According to ML-r2SCAN meta-GGA, a hexagonal As2LaY(21-30) slab (P6_3mc) has a DFT-r2SCAN adsorption energy of atomic oxygen of -0.87 eV. According to ML-r²SCAN+rVV10 with HSE06 band edges, fluorite calcium fluoride (111) grown on cubic KHgF3(100) has a valence band lineup (CaF2 measured from KHgF3) of -2.40 eV.